Machine-learning estimates for known or invented materials (not calculations)

ML-r2SCAN+rVV10 predicts that Ga3Ge2In3S4Se9 (P-1) has a mdh* of 3.23 m0. ML-r2SCAN+rVV10 gives Br7ClLi4Zn2 (P-1) a mdh* of 3.9 m0. ML-r2SCAN+rVV10 gives AsBiCs3In (Ima2) a mdh* of 1.95 m0. ML-r2SCAN+U gives CaCrF6K (P-31c) a mdh* of 28.4 m0.